entry: Ta0.3Co2.7 [P63/mmc] | ML-estimated Young's modulus | 253 GPa
The ML-estimated atomic volume of Sr2Al0.8Mn1.2O5, for what it's worth, is 13.50 Å³.
Similarly, the ML-estimated θ_D of Pt3Se16Ta4 is 138 kelvin.
props['CsS5Sc3']['ML-estimated thermal conductivity κ'] = '1.93 W/(m K)'
In addition, the ML-estimated band gap of Eu0.9Dy0.1V2BiO8 is 2.26 eV.